Machine-learning estimates, not calculations

* anatase titanium dioxide, Ge diffusing interstitially, q=0: ML-r2SCAN migration barrier 1.04 eV
* corundum alumina, Zn diffusing interstitially, q=0: ML-estimated r2SCAN migration barrier 1.52 eV
* diamond cubic Si (Fd-3m), Se on Si's site next to interstitial Na: surrogate HSE06 (remark: shallow levels aren't counted) trap level E_t − E_v (+/0) 1.06 eV
* monoclinic HfO2 (P21/c), Se on O's site next to a vacancy of Hf: ML-predicted HSE06 (remark: shallow levels aren't counted) trap depth E_c − E_t (0/2−) 3.06 eV
* zinc-blende Si0.5Ge0.5 (F-43m), B_Si–Ni_i pair, compositionally ordered alloy: ML-estimated HSE06 E_b for B_Si′ + Ni_i^{×} -> (B_Si–Ni_i)′ (energy cost of separating the pair) 0.19 eV
* α-quartz germanium dioxide, Cl_O–Ga_O pair: surrogate HSE06 (remark: shallow levels aren't counted) trap depth E_c − E_t (4+/2+) 3.9 eV
* Si2N2O (disilicon dinitride oxide) (Cmc21), Sc_Si–Sr_Si pair: estimated HSE06 (remark: shallow levels aren't counted) trap depth E_c − E_t (−/2−) 3.93 eV
* zinc-blende gallium arsenide (F-43m), Y_Ga–V_As pair: surrogate HSE06 (remark: shallow levels aren't counted) trap depth E_c − E_t (+/−) 0.6 eV
* 3C-silicon carbide, W_C–Cr_i pair: ML-HSE06 E_b for W_C^{•} + Cr_i^{•} -> (W_C–Cr_i)^{••} (energy cost of separating the pair) 0.61 eV
* β-silicon nitride, Zr_Si–O_i pair: ML-estimated HSE06 (remark: shallow levels aren't counted) trap level E_t − E_v (0/2−) 2.33 eV
* monoclinic zirconia, Mn_Zr–H_i pair: estimated HSE06 E_b for Mn_Zr^{••} + H_i^{•} -> (Mn_Zr–H_i)^{•••} (energy cost of separating the pair) -0.16 eV
* h-boron nitride, Cd_B–In_B pair: ML-predicted HSE06 E_b for Fermi energy at mid-gap (energy cost of separating the pair) 0.01 eV
* wurtzite ZnO (P63mc), As on Zn's site next to S on O's site: ML-HSE06 (remark: shallow levels aren't counted) trap level E_t − E_v (3+/2+) 1.11 eV
* zinc-blende gallium phosphide, B_Ga–Zn_Ga pair: ML-estimated HSE06 E_b for B_Ga^{×} + Zn_Ga′ -> (B_Ga–Zn_Ga)′ (energy cost of separating the pair) 0.03 eV
* rhombohedral perovskite lanthanum aluminate, C_La–N_O pair: ML-estimated HSE06 E_b for C_La^{••} + N_O^{••••} -> (C_La–N_O)^{••••••} (energy cost of separating the pair) 1.51 eV
* beta-gallium oxide, Al_Ga–La_Ga pair: estimated HSE06 E_b for neutral pair from neutral constituents (energy cost of separating the pair) 0.06 eV
* wurtzite gallium nitride, Cd_Ga–K_Ga pair: ML-estimated HSE06 (remark: shallow levels aren't counted) trap level E_t − E_v (2−/3−) 2.04 eV
* rock-salt magnesium oxide, Re_Mg–Zr_Mg pair: surrogate HSE06 E_b for Re_Mg^{••} + Zr_Mg^{••} -> (Re_Mg–Zr_Mg)^{••••} (energy cost of separating the pair) -1.6 eV
* zinc-blende gallium antimonide, La_Ga–Te_Sb pair: ML-estimated HSE06 E_b for Fermi energy at the valence band edge (energy cost of separating the pair) 0.22 eV
* diamond-cubic carbon, Zn diffusing interstitially, q=+1: surrogate r2SCAN migration barrier 0.84 eV
* CdTe (F-43m), Co migration by the interstitial mechanism, zinc-blende, charge +1: ML-r2SCAN migration barrier 0.44 eV
* wurtzite aluminum nitride, Zn_Al–N_i pair: ML-estimated HSE06 (remark: shallow levels aren't counted) trap level E_t − E_v (2+/+) 0.92 eV
* ordered Hf0.5Zr0.5O2 (Pc), As_Hf–Fe_Hf pair, compositionally ordered alloy: ML-HSE06 E_b for neutral pair from neutral constituents (energy cost of separating the pair) 2.95 eV
* fluorite-type nickel disilicide, migration of the Se_Ni–V_Ni pair: estimated r2SCAN migration barrier 3.16 eV